Estimates for ideal, clean interfaces

When Tb(0001) covered by 1T'-MoTe2(001) is calculated with ML-estimated r2SCAN+rVV10, the ideal work of separation (W_sep) is 1.94 J m⁻².
When Bi(0001) covered by Zr5Ge3(0001) is calculated with ML-estimated r2SCAN+rVV10, the ideal work of separation (W_sep) is 1.98 J m⁻².
When LuRh2(100) covered by Ru(10-11) is calculated with ML-estimated r2SCAN+rVV10, the ideal work of separation (W_sep) is 4.33 J m⁻².
When P213 CoSi(110) on I4/mmm Hf3Te2(001) is calculated with ML-estimated r2SCAN+rVV10, the ideal work of separation (W_sep) is 0.5 J m⁻².